Estimated by a model fitted to DFT

Formula; Symmetry; System; Theory; Remark; Result
rock-salt MgO; -; complex of Ge at a Mg site and a Na_i interstitial; ML-HSE06; shallow levels aren't counted; +3/+1 ionization level above the VBM 3.8 eV
diamond cubic Si; Fd-3m; P_Si-C_i pair; ML-HSE06; -; complex binding energy for total charge +1 0.42 eV
alpha-Ge; -; Fe_i interstitial beside Te substituting for Ge; ML-HSE06; -; energy lowering upon pairing, Te_Ge(+2) + Fe_i(0) + e⁻ → Te_Ge–Fe_i(+1) 0.17 eV
wurtzite GaN; -; substitutional Na on the Ga sublattice next to a N_i interstitial; surrogate HSE06; -; fixed-charge binding energy (q = 0) 2.23 eV
Hf0.5Zr0.5O2 in hafnia's polar orthorhombic form, with Hf and Zr in alternate (001) planes; -; calcium on the zirconium site next to nitrogen replacing an oxygen atom; ML-HSE06; -; binding energy (attraction positive) for Ca_Zr(0) + N_O(+3) → Ca_Zr–N_O(+3) 2.36 eV
polar orthorhombic HfO2; -; Ba on Hf's site next to Ni on Hf's site; ML-predicted HSE06; shallow levels aren't counted; E(0/-1) − E_VBM 1.67 eV
α-Al2O3; R-3c; Al vacancy beside P at an Al site; ML-HSE06; shallow levels aren't counted; depth of the -3/-5 level below the CBM 1.09 eV
wurtzite ZnO; -; C_Zn-S_O pair; estimated HSE06; shallow levels aren't counted; ε(+2/0) above the valence band maximum 2.12 eV
2H-AlN; -; 1NN complex of one Ni atom in place of a host Al atom with an empty Al lattice site; estimated HSE06; -; energy gain upon Ni_Al(-1) + v_Al(0) → Ni_Al–v_Al(-1) 0.35 eV
α-quartz SiO2; -; O vacancy paired with interstitial H; ML-estimated HSE06; -; Fermi-level-dependent binding energy at mid-gap 0.99 eV
bixbyite In2O3; -; 1NN complex of one Sn atom in place of a host In atom with substitutional Cu on the In site; estimated HSE06; -; binding energy for Cu_In(-2) + Sn_In(+1) → Cu_In–Sn_In(-1) 0.76 eV
antiferrodistortive SrTiO3; -; Sb at a site normally held by Ti directly beside interstitial N; ML-HSE06; shallow levels aren't counted; thermodynamic +4/+3 level above the valence band 0.78 eV
4H-SiC; -; first-neighbour pair formed by Ge on the Si sublattice and the Bi_C substitutional defect; ML-estimated HSE06; -; stabilization energy of the pair in Bi_C(-1) + Ge_Si(0) → Bi_C–Ge_Si(-1) -0.03 eV
α-quartz GeO2; P3121; Cl_O substitutional defect as a nearest neighbour of the I-on-O substitution; ML-estimated HSE06; shallow levels aren't counted; energy of the +3/+2 transition above the valence band top 0.14 eV
monoclinic ZrO2; -; In_Zr-Se_O pair; ML-predicted HSE06; shallow levels aren't counted; transition level for +5/+3 relative to the VBM 0.46 eV
rutile SnO2; P42/mnm; complex of one Sc atom in place of a host Sn atom and the Mo_Sn substitutional defect at nearest-neighbour separation; ML-estimated HSE06; -; pair binding energy (Mo_Sn(+2) + Sc_Sn(0) → Mo_Sn–Sc_Sn(+2)) 0.47 eV
zinc-blende AlAs; -; Mg on Al's site next to Mg on Al's site; ML-HSE06; shallow levels aren't counted; transition level below conduction band (0/-1) 2.08 eV